ML-r²SCAN+rVV10 predicts that Sc<sub>3</sub>SeCl<sub>7</sub> (space group P3m1, No. 156) has a DOS effective mass m*<sub>DOS</sub> (holes) of 6 mₑ.

ML-r²SCAN with HSE06 band edges predicts that Se on O's site in ScNbO4 (space group I41/a) (in the growth that favours it most) (remark: further charges may be stable) has a defect formation energy of the +1 charge state for E<sub>F</sub> at the valence band edge of 0.7 eV.

ML-r²SCAN+rVV10 gives Ba<sub>13</sub>La<sub>4</sub>Bi<sub>4</sub>O<sub>15</sub> (space group P2<sub>1</sub>/m, No. 11) an arithmetic mean of the phonon frequencies of 181 cm⁻¹.

ML-r²SCAN gives Ba<sub>2</sub>MgFe<sub>3</sub>Ga<sub>4</sub> (space group P-4m2, No. 115) a K/G of 1.9.

ML-r²SCAN gives La<sub>2</sub>YSc<sub>2</sub>Al<sub>4</sub> (space group P4/mmm, No. 123) a volume-normalised absorption cross-section of a small spherical particle in water over 400–700 nm of 15 μm²/μm³.

ML-r²SCAN gives SrTi<sub>2</sub>O<sub>5</sub> (space group Cmce, No. 64) a density-of-states mass of conduction electrons of 1.9 mₑ.

ML-r²SCAN gives PbMgSO<sub>6</sub> (space group P4<sub>2</sub>nm, No. 102) a crystal binding energy relative to isolated atoms of 4.3 eV per atom.

ML-r²SCAN and HSE06 gives NASICON-type Ti<sub>4</sub>Sn(PO<sub>4</sub>)<sub>6</sub> a frequency of the most intense IR-active phonon of 981 cm⁻¹.

ML-r²SCAN+rVV10 with HSE06 band edges predicts that Ca on Mg's site in Ca2MgAs2 (space group Cmc21) (in the growth that favours it most) (remark: further charges may be stable) has a defect formation energy of the +2 charge state for E<sub>F</sub> at the valence band edge of 1.6 eV.

ML-GGA-PBEsol predicts that Ag<sub>2</sub>MnGa (space group I4/mmm, No. 139) has an average volume per atom of 15 Å^3/atom.

ML-r²SCAN gives LaAl7N8 (space group Cm) a maximum effective transverse piezoelectric coefficient e<sub>31</sub>,f of 1.2 C m⁻².

ML-r²SCAN gives Bi<sub>2</sub>PtO<sub>4</sub> (space group P4/ncc, No. 130) a vibrational free energy at 200 K of 33 meV per atom.

ML-r²SCAN predicts that Sr<sub>3</sub>Ge<sub>4</sub> (space group Cmcm, No. 63) has an imaginary part of the dielectric constant due to interband transitions at 1 eV of 16.

ML-r²SCAN+rVV10 gives Ag<sub>2</sub>InGaS<sub>4</sub> (space group I-42m, No. 121) (calculated at 300 K) a lattice thermal conductivity κ<sub>L</sub> for 100 nm grains of 0.9 W/m·K.

ML-HSE predicts that HfGe<sub>53</sub> (space group F-43m, No. 216) has an estimated band gap including spin-orbit coupling of 0.6 eV.

ML-r²SCAN predicts that SrPd<sub>2</sub>Sn (space group Cmmm, No. 65) has an average volume per atom of 23 Å^3/atom.

ML-r²SCAN+rVV10 with HSE06 band edges predicts that P4/nmm LaOCl(001) on F-43m BeS(110) has a conduction band offset (film relative to the substrate) of 0.4 eV.

ML-r²SCAN predicts that Ge<sub>2</sub>Au<sub>7</sub> (space group P-31m, No. 162) has a v<sub>m</sub> of 1.13 km s⁻¹.

ML-r²SCAN predicts that ZnCu2GaSi (space group Imm2) has an elastic tensor component C<sub>33</sub> of 168 GPa.

ML-r²SCAN+rVV10 shifted to the HSE06 gap gives C<sub>8</sub>H<sub>2</sub>I<sub>4</sub>S<sub>2</sub> (space group C2/c, No. 15) an optical birefringence at 589 nm of 0.5.

ML-r²SCAN shifted to the HSE06 gap predicts that Ca7HfN6 (space group Ibam) has a direct-transition absorption onset at α = 1 × 10⁴ cm⁻¹ of 2.6 eV.

ML-r²SCAN gives Ti<sub>4</sub>CrBi<sub>2</sub> (space group I4/mcm, No. 140) a longitudinal sound velocity of 4.3 km s⁻¹.

ML-r²SCAN shifted to the HSE06 gap gives RbScBPtF<sub>11</sub> (space group I222, No. 23) a ν<sub>d</sub> of 57.

ML-r²SCAN+rVV10 shifted to the HSE06 gap gives CuHgCl<sub>4</sub> (space group P2<sub>1</sub>/c, No. 14) a direct-transition absorption onset at α = 1 × 10⁴ cm⁻¹ of 3.1 eV.